- cubic silver bromide in Fm-3m, temperature: 300: ML-r²SCAN+D4 mean lattice thermal conductivity with one isotope of each element at 300 K by the Boltzmann equation in r2SCAN 0.83 W/(m K)
- hexagonal Fe2HgBa3O9 in P63/mmc, T/K = 300: ML-r²SCAN+U isotopically pure lattice thermal conductivity 1.86 W/(m K)
- Na2P2S6 in P21/m: ML-DFT-r2SCAN mean lattice thermal conductivity with one isotope of each element at 300 K by the Boltzmann equation in r2SCAN 0.83 W/(m K)
- liebenbergite (nickel orthosilicate), T/K = 300: ML-r²SCAN+U isotopically pure lattice thermal conductivity 12.3 W/(m K)
- trigonal BiGeBO5 in P31, T/K = 300: ML-DFT-r2SCAN isotopically pure lattice thermal conductivity 2.09 W/(m K)
- SrSiN2 in Pna21: ML-r²SCAN+rVV10 mean lattice thermal conductivity with one isotope of each element at 300 K by the Boltzmann equation in r2SCAN 6.7 W/(m K)
- KTeBi in Pnma, temperature: 300: ML-r²SCAN+rVV10 mean lattice thermal conductivity with one isotope of each element at 300 K by the Boltzmann equation in r2SCAN 0.59 W/(m K)
- monoclinic GaRbP2 in P21, T/K = 300: ML-DFT-r2SCAN isotopically pure lattice thermal conductivity 2.16 W/(m K)
- orthorhombic Co2BiYSe5 in Fmm2: ML-DFT-r2SCAN mean lattice thermal conductivity with one isotope of each element at 300 K by the Boltzmann equation in r2SCAN 0.99 W/(m K)
- monoclinic VHfN3 in C2/c, T/K = 300: ML-DFT-r2SCAN isotopically pure lattice thermal conductivity 6.0 W/(m K)
- monoclinic Al7CoBi4O18 in P2, T/K = 300: ML-r²SCAN+U isotopically pure lattice thermal conductivity 5.2 W/(m K)
- orthorhombic Sn2CrZn4AlS8 in Fddd, T/K = 300: ML-DFT-r2SCAN isotopically pure lattice thermal conductivity 2.88 W/(m K)
- orthorhombic ZnTh3Ba3K2Te11 in Fdd2, T/K = 300: ML-r²SCAN+rVV10 isotopically pure lattice thermal conductivity 0.51 W/(m K)
- orthorhombic GaSbS in Pnma, temperature: 300: ML-DFT-r2SCAN mean lattice thermal conductivity with one isotope of each element at 300 K by the Boltzmann equation in r2SCAN 6.7 W/(m K)
- orthorhombic In2AgLiTe4 in P2221, T/K = 300: ML-DFT-r2SCAN isotopically pure lattice thermal conductivity 1.99 W/(m K)
- tetragonal potassium tetrafluorocobaltate(II) in I41/a, T/K = 300: ML-r²SCAN+U isotopically pure lattice thermal conductivity 1.42 W/(m K)
- rhombohedral Li4Na4P2Se in R32: ML-r²SCAN+rVV10 mean lattice thermal conductivity with one isotope of each element at 300 K by the Boltzmann equation in r2SCAN 1.67 W/(m K)
- orthorhombic AuCaSrSb in Pmmn, temperature: 300: ML-r²SCAN+rVV10 mean lattice thermal conductivity with one isotope of each element at 300 K by the Boltzmann equation in r2SCAN 1.00 W/(m K)
- orthorhombic Mg3BaO4 in Cmmm, T/K = 300: ML-DFT-r2SCAN isotopically pure lattice thermal conductivity 3.9 W/(m K)
- BaCa7Nb4N12 in Pmm2, at 300 K: ML-DFT-r2SCAN isotopically pure lattice thermal conductivity 3.3 W/(m K)
- trigonal PbSmAsO6 in P312, T/K = 300: ML-DFT-r2SCAN isotopically pure lattice thermal conductivity 6.8 W/(m K)
- cubic MoCu2Te4 in I-43m: ML-DFT-r2SCAN mean lattice thermal conductivity with one isotope of each element at 300 K by the Boltzmann equation in r2SCAN 2.77 W/(m K)
- hexagonal CrNaTe2 in P63mc, T/K = 300: ML-DFT-r2SCAN isotopically pure lattice thermal conductivity 2.97 W/(m K)
- RbPrF4 in Pnma, at 300 K: ML-DFT-r2SCAN isotopically pure lattice thermal conductivity 2.52 W/(m K)
- LiHfNiAl in F-43m, at 300 K: ML-DFT-r2SCAN isotopically pure lattice thermal conductivity 17.0 W/(m K)
- BeSi2HgSb2P2 in P21, temperature: 300: ML-DFT-r2SCAN mean lattice thermal conductivity with one isotope of each element at 300 K by the Boltzmann equation in r2SCAN 5.3 W/(m K)
- Bi3Y5O12 in Ia-3d, at 300 K: ML-DFT-r2SCAN isotopically pure lattice thermal conductivity 1.14 W/(m K)
- NaBa3BiO6 in R-3c, at 300 K: ML-DFT-r2SCAN isotopically pure lattice thermal conductivity 3.15 W/(m K)
- monoclinic MgPb4Se5 in C2/m: ML-r²SCAN+rVV10 mean lattice thermal conductivity with one isotope of each element at 300 K by the Boltzmann equation in r2SCAN 0.94 W/(m K)
- K3Na2SnBi3 in Ibca, at 300 K: ML-r²SCAN+rVV10 isotopically pure lattice thermal conductivity 0.71 W/(m K)
- trigonal Ba3P6O6N8 in P-3, T/K = 300: ML-DFT-r2SCAN isotopically pure lattice thermal conductivity 4.8 W/(m K)
- Ca3MgO4 in Cmmm: ML-DFT-r2SCAN mean lattice thermal conductivity with one isotope of each element at 300 K by the Boltzmann equation in r2SCAN 7.3 W/(m K)